| Compound | Space group | Case | Theory | Effective mass of electrons [m_0] |
|---|---|---|---|---|
| BaGeSnO5 | P212121 | carriers: electrons | ML-HSE06 with spin-orbit coupling where it matters, over all directions | 0.37 |
| TcTeO<sub>3</sub> | Pnma | - | ML-r2SCAN+U | 1.55 |
| LaCrSbO6 | Cc | - | ML-DFT (r2SCAN) | 15.6 |
| P16H20AuN4NaO4S6 | P-1 | - | ML-r2SCAN+rVV10 | 2.8 |
| C<sub>14</sub>H<sub>19</sub>NS<sub>5</sub> | P1 | - | ML-r2SCAN+rVV10 | 5.1 |
| Sr4V2O9 | P-3c1 | - | ML-DFT (r2SCAN) | 14.8 |
| H<sub>18</sub>C<sub>13</sub>Se<sub>2</sub>N<sub>2</sub>O<sub>2</sub> | P-1 | - | ML-r2SCAN+rVV10 | 4.5 |
| InAgCs<sub>2</sub>P<sub>2</sub> | Ibam | - | ML-r2SCAN+rVV10 | 0.244 |